Q: What does ML-r²SCAN give for orthorhombic CLu3S5Zr2 (Cmmm)?
A: The plasma energy in r2SCAN is 3.56 eV.

Q: What does ML-r²SCAN give for Sr2Pd2Ga (Fdd2)?
A: The plasma frequency is 2.20 eV.

Q: What does ML-r²SCAN give for orthorhombic zirconium hafnium nitride (ZrHf2N4) (Cmcm)?
A: The plasma frequency is 0.95 eV.

Q: What does ML-r²SCAN give for monoclinic intermetallic BaCu3Zn2 (C2/m)?
A: The plasma frequency is 4.17 eV.

Q: What does ML-r²SCAN give for LaAuIn4 (Cmcm)?
A: The plasma frequency is 4.01 eV.

Q: What does ML-r²SCAN give for hexagonal strontium nickel silicide (SrNi2Si2) (P63)?
A: The plasma frequency is 3.87 eV.

Q: What does ML-r²SCAN give for La2YPd2CuIn3 (Amm2)?
A: The plasma frequency is 3.24 eV.

Task: estimate the ML-r²SCAN result for tetragonal intermetallic Pd2CoAl (I4/mmm).
Answer: plasma frequency 5.35 eV

Q: What does ML-r²SCAN give for tetragonal intermetallic SrTiIn6Pd3 (P42/nnm)?
A: The plasma frequency is 3.44 eV.

Q: What does ML-r2SCAN+rVV10 give for Ca6PtIr2 (P-62m)?
A: The plasma frequency is 2.38 eV.

Task: estimate the ML-r²SCAN result for orthorhombic intermetallic LaGaAl (Imm2).
Answer: plasma frequency 3.17 eV

Q: What does ML-r2SCAN+rVV10 give for monoclinic Co6Ga2Pt2Te5 (C2/m)?
A: The plasma frequency is 2.17 eV.